Crystal  Symmetry  System  Functional  Remark  Result
ZrZnY  Pnma, #62  (010) facet  ML-r²SCAN  -  surface energy 1.4 J/m2
In2TeSe4  I4/m  F on Te's site  an ML model of the study of a defect (r2SCAN+rVV10, against HSE06's band edges)  further charges may be stable  defect's formation energy in mid-gap, under the growth that favours it 1.2 eV
B$_{2}$O$_{3}$  Cmcm, #63  -  ML-GW (G₀W₀@r2SCAN)  -  estimated band gap 9.6 eV
MgRh$_{4}$Zn$_{2}$Ga  R$\bar{3}$m, #166  -  ML-r²SCAN  -  bulk modulus 183 GPa